Estimated by a model fitted to DFT

| crystal | method | remark | ideal work of separation [J m-2] |
|---|---|---|---|
| cubic ThN(100) on top of α-SrTa2O6(100) | ML-r2SCAN+rVV10 | this method failed a lab check: work of separation | 1.5 |
| Fm-3m InTe(111) on R-3m SrCN2(01-12) | ML-r2SCAN+rVV10 | this method failed a lab check: work of separation | 0.34 |
| rutile RuO2(100) on top of orthorhombic YF3(111) | ML-r2SCAN+rVV10 | this method failed a lab check: work of separation | 0.79 |
| tetragonal Y2BiO2(001) on top of CsCl-type ThTe(100) | ML-r2SCAN+rVV10 | - | 3.52 |
| α-MoGe2(001) on top of tetragonal TaAs(101) | ML-r2SCAN+rVV10 | - | 3.65 |
| rhombohedral Ti8C5(01-15) on top of rhombohedral PdCoO2(01-12) | ML-r2SCAN+rVV10 | - | 3.17 |
| orthorhombic LaAsTe(001) on top of tetragonal CaHI(001) | ML-r2SCAN+rVV10 | - | 0.34 |
| Fm-3m ErAs(100) on Pnma ZrPtGe(001) | ML-r2SCAN+rVV10 | - | 2.03 |
| chalcopyrite-type CuPN2(101) on top of stannite Cu2CdSnTe4(001) | ML-r2SCAN+rVV10 | - | 1.47 |
| hexagonal NbN(10-10) on top of cubic Co2MnSi(111) | ML-r2SCAN+rVV10 | - | 3.04 |
| Hf(0001) on Al-ended Ti2AlC(0001) (211 MAX structure) | ML-r2SCAN+rVV10 | this method has passed no lab check, and failed one on pairs that react | 3.53 |
| Pm-3m SrTiO3(100) on Fm-3m MnSe(100) | ML-r2SCAN+rVV10 | - | 1.43 |
| antiperovskite Ti3AlN(100) on top of pyrite-type CuS2(100) | ML-r2SCAN+rVV10 | - | 4.03 |
| fcc Pt(100) on top of cubic ZrC(100) | ML-r2SCAN+rVV10 | - | 3.97 |
| Pnma PtSi(100) on Fm-3m YSb(100) | ML-r2SCAN+rVV10 | - | 1.54 |
| tetragonal Ni2B(101) on top of tetragonal Nb5Si3(100) | ML-r2SCAN+rVV10 | - | 4.51 |
| Sr-ended SrMoO3(001) (cubic perovskite type)–Li(110) interface | ML-r2SCAN+rVV10 | this method has passed no lab check, and failed one on pairs that react | 1.06 |
| P6422 TaSi2(10-10) on I4/mmm Sr3Ti2O7(001) | ML-r2SCAN+rVV10 | this method failed a lab check: work of separation | 1.88 |
| LiGaO2(100) (β-NaFeO2 type)–Ni(001) interface | ML-r2SCAN+rVV10 | this method failed a lab check: a work of adhesion's change between two substrates | 2.2 |
| cubic YPt3(100) on top of fcc Au(100) | ML-r2SCAN+rVV10 | - | 3.52 |
| orthorhombic ScAlN2(110) [wurtzite (10-10)] on top of orthorhombic antiperovskite Sr3SiO(100) | ML-r2SCAN+rVV10 | - | 1.48 |
| hexagonal Mg(0001) on top of tetragonal CsN3(110) | ML-r2SCAN+rVV10 | this method failed a lab check: work of separation | 0.06 |
| rock-salt InTe(100) on top of fcc Pd(111) | ML-r2SCAN+rVV10 | - | 2.25 |
| cubic ThN(100) on top of grossite CaAl4O7(110) | ML-r2SCAN+rVV10 | this method failed a lab check: work of separation | 2.22 |